These calculated values have been blurred a little, so none is exact.

The short answer is that the approximate HSE06 binding energy of the complex (neutral defects, positive = bound) for a complex of a titanium atom occupying a silicon lattice site and an oxygen atom occupying a carbon lattice site in 4H-silicon carbide (P6$_3$mc) is 1.3 eV.
Result for a complex of a missing nitrogen atom and a beryllium atom occupying an aluminum lattice site in wurtzite aluminum nitride, approximate HSE06 level, binding energy of the complex (neutral defects, positive = bound): 4.98 eV.
Q: What is the approximate HSE06 binding energy of the complex (neutral defects, positive = bound) for a complex of a tin atom occupying a gallium lattice site and a cadmium atom occupying a gallium lattice site in wurtzite gallium nitride (P6$_3$mc)? A: 3.25 eV.
The binding energy of the complex (neutral defects, positive = bound) that approximate HSE06 assigns to a complex of interstitial hydrogen and a zinc-on-gallium antisite defect in IGZO (P2/m, compositionally ordered alloy) is 3.0 eV.
We consider a complex of a native gallium interstitial and a scandium atom occupying a gallium lattice site in hexagonal gallium nitride (remark: the host may rearrange around Sc_Ga–Ga_i(0)), for which the approximate HSE06 binding energy of the complex (neutral defects, positive = bound) is 0.6 eV.
